Properties predicted by machine learning for materials that may not exist:

Task: estimate the ML-DFT-r2SCAN result for melt-quenched amorphous TaSiOxNy (Ta:Si = 68:32, O:N = 65:35) (remark: a learned potential made the glass).
Answer: formation energy E_f -2.17 eV atom⁻¹

Q: What does ML-r2SCAN+rVV10 with HSE06 band edges give for P6/mmm TaB2(10-12) on F-43m GaN(110) (remark: this method failed a lab check)?
A: The Schottky barrier to the conduction band is 0.76 eV.

Task: estimate the ML-DFT-r2SCAN result for a (100)-oriented surface of K₃VO₄ (space group Pnma) (from the bulk band edges).
Answer: valence band maximum below the vacuum level 5.10 eV

Q: What does ML-r2SCAN+rVV10 give for K(110)/MgO(001) (remark: this method failed a lab check)?
A: The separation work is 0.19 J m⁻².

Task: estimate the ML-DD-RSH-CAM result for tungsten replacing tantalum in sulvanite-type Cu₃TaTe₄ (remark: further charges may be stable).
Answer: (+1/0) donor level above the valence band 1.02 eV

Q: What does ML-r2SCAN+rVV10 with HSE06 band edges give for nitrogen replacing oxygen in C₂H₅NaO₆P₂Zn (space group P2₁/c) (remark: further charges may be stable)?
A: The acceptor ionization energy (0/−1) is 3.27 eV.

Q: What does ML-r2SCAN+U give for Cu7ZnCr8O32 (space group P-1)?
A: The B0 is 64 GPa.

Q: What does ML-HSE06 + spin-orbit coupling give for the GaAsP (P content 31.25%)/In₀.₃₇₅Ga₀.₆₂₅As₀.₀₆₂₅P₀.₉₃₇₅ heterojunction, (001) orientation, at the in-plane lattice constant of AlAs₀.₆₂₅P₀.₃₇₅ (remark: this method failed a lab check)?
A: The ΔEv (GaAs₀.₆₈₇₅P₀.₃₁₂₅ relative to In₀.₃₇₅Ga₀.₆₂₅As₀.₀₆₂₅P₀.₉₃₇₅) is 0.28 eV.

Q: What does ML-DFT-r2SCAN give for Mn3MoRu4 (space group Pmmm)?
A: The estimated band gap is 0.00 eV.

Task: estimate the ML-DFT-r2SCAN result for SrAuIn₄ (space group Pmma).
Answer: G-modulus 20.0 GPa

Task: estimate the ML-DFT-r2SCAN result for MnUO4(OH)2 (space group P-1).
Answer: average electron effective mass 4.1 m_0

Task: estimate the ML model of the study of a defect (r2SCAN+rVV10, against HSE06's band edges) result for an interstitial nickel atom in Cd₃HgTe₄ (space group Pmn2₁) (remark: further charges may be stable).
Answer: defect formation energy at mid-gap under the most favorable growth conditions 1.60 eV